All results below come from a machine-learned surrogate that estimates what the named method would give; none is a calculation or measurement. Some random noise has been added.

Result for the 1NN complex of interstitial Sc with a single W interstitial in 3C-SiC (remark: all defects neutral), ML-HSE06 level, pair binding energy: 3.1 eV.
Based on ML-r2SCAN, the film-substrate work of separation (including relaxation, with the impurity remaining on the surface where it is more stable) for Sn(100) bonded to tetragonal zirconia-type ZrO2(001) with 3.5e14 Al atoms per square centimetre in between (remark: not checked against measurements) is estimated at 0.9 J/m².
For the neutral-interstitial binding energy for the W interstitial bound to a monovacancy with two Te substituted in its first shell in Ge, the ML-HSE06 value is 2.1 eV.
In this work, the dopant segregation energy (best interface site relative to the semiconductor interior, negative if the interface is preferred) for a single P atom replacing Si sitting between the ScSb film and the Si(001) surface (remark: an idealized interface) at the ML-r2SCAN level is -1.06 eV.
The ML-r2SCAN+rVV10 prediction for the separation energy per unit area (after relaxation, impurity kept on the side that minimizes the energy) of TaN(001) (rock salt structure) coated with Al3Sc(111), with 7.6e14 atoms/cm² of H at the boundary (remark: this method has passed no lab check, and failed one on pairs that react) is 1.6 J/m².
For a complex of a substitutional Mn atom and an interstitial F atom at nearest-neighbour separation in Si (Fd-3m), the association energy (energy released on pairing, with all species neutral) at the ML-HSE06 level of theory is 1.23 eV.
Note that the ML-HSE06 neutral-pair binding energy for SnO containing an empty Sn lattice site and S occupying one O site as nearest neighbours is 0.33 eV.
The ML-r2SCAN best-site segregation energy for the Be-on-Si substitution at the boundary between SiGe(001) and a film of Pt2Si (remark: an idealized interface) is -1.1 eV.
Going by ML-r2SCAN, the best-site segregation energy (interface minus semiconductor interior) for an extra Mn atom between lattice sites at the interface of amorphous Ta0.8Zr0.2O2.4 on SiGe3(001) (remark: an idealized interface; a learned potential made the glass) should be -1.3 eV.
The entry for interstitial Ti sitting between the CuAl (relaxed from COD 9017528) film and the Si(001) surface (remark: an idealized interface) records the ML-r2SCAN dopant segregation energy as about -2.00 eV.
In the ML-HSE06 description of a defect pair in silicon with Ca at a site normally held by Si next to Na substituting for Si, the binding energy (drop in energy from two distant neutral defects to one neutral pair) is 2.78 eV.
Turning to the Mn_i defect added to the vacancy-centred InV cluster in germanium, the ML-HSE06 interstitial detachment energy (cost of moving the added interstitial far from the cluster, all species neutral) amounts to about 2.43 eV.
Property: binding energy; system: a single Pd interstitial in the first coordination shell of B occupying one Ge site in SiGe, ordered as zinc blende (the real alloy is random) (remark: all defects neutral); ML-HSE06 value: 1.1 eV.
